{"formula": "BaCd₂ZnF₈", "sg": "P-1", "xc": "ML-r2SCAN and HSE06", "static k value": 10.3}
{"formula": "beta-SrNH", "xc": "ML-r2SCAN", "static k value": 25.3}
{"formula": "Bi₆O₈Se", "sg": "R-3", "xc": "ML-r2SCAN", "static k value": 32.5}
{"formula": "Na2PdS3", "sg": "Imm2", "xc": "ML-r2SCAN", "static k value": 13.6}
{"formula": "Li₃CaMn₂(VO₄)₃", "sg": "P-1", "xc": "ML-r2SCAN+U, with HSE06's ε∞", "static k value": 11.3}
{"formula": "SnF₂", "sg": "P-3m1", "xc": "ML-r2SCAN+U+rVV10 and HSE06", "static k value": 29.7}
{"formula": "Sr₃CaZn₄P₄F₄", "sg": "P4/nmm", "xc": "ML-r2SCAN", "static k value": 16.6}
{"formula": "Sr₃Be₄Si₄B₄Se₂₁", "sg": "P4mm", "xc": "ML-r2SCAN", "static k value": 9.6}
{"formula": "Mg3Hg4Te3", "sg": "P-43n", "xc": "ML-r2SCAN and r2SCAN+rVV10", "static k value": 20.9}
{"formula": "ErAl3Fe4O12", "sg": "Im-3", "xc": "ML-r2SCAN+U and PBEsol+U", "static k value": 29.2}
{"formula": "CaPbO₂", "sg": "C2/c", "xc": "ML-PBEsol+U", "static k value": 25.4}
{"formula": "BaVO4·H2O", "sg": "P-1", "xc": "ML-r2SCAN+U and HSE06", "static k value": 9.1}